Read every value below as a machine-learned estimate of what the stated method would give, not as a calculation or measurement. Some random noise has been added.

The ML-predicted r2SCAN meta-GGA bulk-to-interface transfer energy (dopant energy at the best interface site minus that in the semiconductor) for a single Ni interstitial at the interface of Si(001) with an overlayer of a-ErLaO3 (remark: an idealized interface; a learned potential made the glass) is -0.61 eV.
The interface segregation energy (lowest-energy interface site minus semiconductor bulk site) that ML-predicted r2SCAN meta-GGA assigns to Ag at an interstitial site at the interface that Si(110) forms with Ni3B (remark: an idealized interface) is about -2.47 eV.
Estimated interface segregation energy (referenced to the dopant inside the semiconductor, negative if the best interface site attracts it) for the Zn_i defect where Lu3Si5 (AlB2 type with ordered vacancies) meets Ge(111) (remark: an idealized interface) (ML-predicted r2SCAN meta-GGA): -2.0 eV.
With exchange and correlation described by ML-predicted r2SCAN meta-GGA, the segregation energy (minimum dopant energy over interface sites minus its energy within the semiconductor) for the TaPd2/Ge(110) heterointerface hosting the Mn_i defect (remark: an idealized interface) is -2.62 eV.
The interface segregation energy for Al occupying one Ge site at the plane of contact between a-AlLaO3 and Ge(001) (remark: an idealized interface; a learned potential made the glass), according to ML-predicted r2SCAN meta-GGA, is -3.2 eV.
For the Cr interstitial at the junction of YTe and Si(111) (remark: an idealized interface), the bulk-to-interface segregation energy at the ML-predicted r2SCAN meta-GGA level of theory is about -0.6 eV.
Using ML-predicted r2SCAN meta-GGA, we find that the interface segregation energy for one Bi atom in place of a host Si atom at the buried interface of HfRu-covered Si(110) (remark: an idealized interface) is -1.70 eV.
ML-predicted r2SCAN meta-GGA predicts the segregation energy (energy change on moving the dopant from inside the semiconductor to its most stable interface site) for Mg2La (relaxed from COD 2206344) on Si(111) with an extra O atom between lattice sites at the interface (remark: an idealized interface) to be -2.0 eV.
The ML-predicted r2SCAN meta-GGA number for the dopant segregation energy (best interface site relative to the semiconductor interior, negative if the interface is preferred) of interstitial C at the interface between HfIr3 (relaxed from COD 1522740) and Si(111) (remark: an idealized interface) is -2.37 eV.
The ML-predicted r2SCAN meta-GGA functional places the minimum segregation energy (interface minus semiconductor interior, at the most favourable site) for an interface between Ni3Sb and Si(111) containing one N atom in an interstitial position (remark: an idealized interface) at about -0.9 eV.
As for a single Au interstitial at an interface site in the Tl (hcp)/Si(001) stack (remark: an idealized interface), the interface segregation energy with ML-predicted r2SCAN meta-GGA comes out at -2.5 eV.
For Ti at an interstitial site located at the Si(111)/WP2 (relaxed from COD 1537273) boundary (remark: an idealized interface), the bulk-to-interface transfer energy (dopant energy at the best interface site minus that in the semiconductor) at the ML-predicted r2SCAN meta-GGA level of theory is -2.1 eV.
If you need the segregation energy (dopant energy at the best interface site minus that inside the semiconductor) for a single Bi atom replacing Si sitting between the WSi2 (MoSi2 type) film and the Si(001) surface (remark: an idealized interface), ML-predicted r2SCAN meta-GGA gives -0.9 eV.
For Mg on the Ge sublattice at the interface between CoSi and Ge(001) (remark: an idealized interface), the ML-predicted r2SCAN meta-GGA segregation energy (best interface site versus semiconductor bulk, negative values favour pile-up) is -2.1 eV.
Applied to the Cu interstitial at the boundary between Ge(111) and a film of YIn3 (remark: an idealized interface), ML-predicted r2SCAN meta-GGA gives the energy of segregation (dopant at the optimal interface site minus dopant in the semiconductor) as -1.35 eV.
The ML-predicted r2SCAN meta-GGA functional places the bulk-to-interface transfer energy (dopant energy at the best interface site minus that in the semiconductor) for the H interstitial at an interface site in the MoAl5 (relaxed from COD 1522874)/Si(111) stack (remark: an idealized interface) at about -1.0 eV.
Estimated segregation energy per atom (most stable interface position minus a position inside the semiconductor) for Sn occupying one Si site at the junction of ZrSi2 and Si(110) (remark: an idealized interface) (ML-predicted r2SCAN meta-GGA): -0.66 eV.
